Q: What does ML-r²SCAN+rVV10 with HSE06 band edges give for the TiN(110)/monolayer PdSe2 contact (remark: this method failed a lab check)?
A: The electron injection barrier is 0.98 eV.

Task: estimate the ML-r²SCAN+rVV10 with HSE06 band edges result for the Pd(111)/monolayer α-In2Se3 (octahedral In down) contact (remark: this method failed a lab check).
Answer: electron injection barrier -0.20 eV

Q: What does ML-r²SCAN+rVV10 with HSE06 band edges give for the CuZn(110)/monolayer Bi2Se3 contact (remark: this method failed a lab check)?
A: The electron injection barrier is -0.81 eV.

Q: What does ML-r²SCAN+rVV10 with HSE06 band edges give for the Pt(100)/monolayer PdSe2 contact (remark: this method failed a lab check)?
A: The electron injection barrier is 0.96 eV.

Q: What does ML-r²SCAN+rVV10 with HSE06 band edges give for monolayer ZrS3 on Bi(01-12) (remark: this method failed a lab check)?
A: The electron injection barrier is 0.11 eV.

Q: What does ML-r²SCAN+rVV10 with HSE06 band edges give for the Ru(11-20)/monolayer BiOCl contact (remark: this method failed a lab check)?
A: The electron injection barrier is -0.35 eV.

Task: estimate the ML-r²SCAN+rVV10 with HSE06 band edges result for the Au(111)/monolayer WSSe (S side down) contact (remark: this method failed a lab check).
Answer: electron injection barrier 0.62 eV

Q: What does ML-r²SCAN+rVV10 with HSE06 band edges give for the Zr(0001)/monolayer GaTe contact (remark: this method failed a lab check)?
A: The electron injection barrier is 0.78 eV.

Q: What does ML-r²SCAN+rVV10 with HSE06 band edges give for the Ni(100)/monolayer PtTe2 contact (remark: this method failed a lab check)?
A: The electron injection barrier is 0.99 eV.

Q: What does ML-r²SCAN+rVV10 with HSE06 band edges give for monolayer MoSe2 on RhTe2 (remark: this method failed a lab check)?
A: The electron injection barrier is 0.99 eV.

Q: What does ML-r²SCAN+rVV10 with HSE06 band edges give for the Ti2CCl2/monolayer InSe contact (remark: this method failed a lab check)?
A: The electron injection barrier is 0.70 eV.

Task: estimate the ML-r²SCAN+rVV10 with HSE06 band edges result for the Ni(111)/monolayer WSSe (S side down) contact (remark: this method failed a lab check).
Answer: electron injection barrier 0.69 eV

Task: estimate the ML-r²SCAN+rVV10 with HSE06 band edges result for the Co(10-10)/monolayer h-BN contact (remark: this method failed a lab check).
Answer: electron injection barrier 2.43 eV

Q: What does ML-r²SCAN+rVV10 with HSE06 band edges give for the VN(100)/monolayer BiOI contact (remark: this method failed a lab check)?
A: The electron injection barrier is -0.51 eV.

Q: What does ML-r²SCAN+rVV10 with HSE06 band edges give for the Ta(110)/monolayer WSi2N4 contact (remark: this method failed a lab check)?
A: The electron injection barrier is 1.29 eV.

Q: What does ML-r²SCAN+rVV10 with HSE06 band edges give for the Nb(100)/monolayer ZrSe2 contact (remark: this method failed a lab check)?
A: The electron injection barrier is 0.43 eV.

Task: estimate the ML-r²SCAN+rVV10 with HSE06 band edges result for the IrTe2/monolayer MoS2 contact (remark: this method failed a lab check).
Answer: electron injection barrier 0.79 eV

Q: What does ML-r²SCAN+rVV10 with HSE06 band edges give for the TaC(100)/monolayer PbI2 contact (remark: this method failed a lab check)?
A: The electron injection barrier is -0.49 eV.

Q: What does ML-r²SCAN+rVV10 with HSE06 band edges give for the Ta2Se/monolayer SnO contact (remark: this method failed a lab check)?
A: The electron injection barrier is 1.64 eV.

Q: What does ML-r²SCAN+rVV10 with HSE06 band edges give for the Cu(111)/monolayer SnS2 contact (remark: this method failed a lab check)?
A: The electron injection barrier is 0.25 eV.

Task: estimate the ML-r²SCAN+rVV10 with HSE06 band edges result for the Ta(110)/monolayer GaTe contact (remark: this method failed a lab check).
Answer: electron injection barrier 0.71 eV

Q: What does ML-r²SCAN+rVV10 with HSE06 band edges give for monolayer SnO on Os(0001) (remark: this method failed a lab check)?
A: The electron injection barrier is 1.72 eV.

Q: What does ML-r²SCAN+rVV10 with HSE06 band edges give for monolayer PtSe2 on Ag(111) (remark: this method failed a lab check)?
A: The electron injection barrier is 0.73 eV.

Q: What does ML-r²SCAN+rVV10 with HSE06 band edges give for the graphite/monolayer PdS2 contact (remark: this method failed a lab check)?
A: The electron injection barrier is 0.65 eV.